However they are worded, all statements below give machine-learned estimates of the named method's results, not calculations or measurements. Some random noise has been added.

Based on ML-r2SCAN+rVV10, the relaxed work of adhesion for the Re(0001)/rock salt-type TiC(110) junction incorporating S at 1/3 monolayer coverage (remark: this method has passed no lab check, and failed one on pairs that react) is estimated at 2.3 J/m2.
Our ML-r2SCAN+rVV10 estimate of the impurity-modified work of separation for Co(0001) bonded to ZrO2(101) (tetragonal zirconia structure) with P impurities at 1.3e15 cm⁻² in between (remark: this method failed a lab check: a work of adhesion's change between two substrates) is about 0.5 J/m2.
The relaxed work of separation that ML-r2SCAN assigns to an interface holding 7.3e14 atoms/cm² of Cl between Bi(0001) and NiSi2(110) (fluorite structure) (remark: not checked against measurements) is about 0.1 J/m².
As for an overlayer of Ag(001) on C40-type NbSi2(11-21) with C impurities at 6.0e14 cm⁻² at the buried interface (remark: not checked against measurements), the impurity-modified work of separation with ML-r2SCAN comes out at 1.43 J/m2.
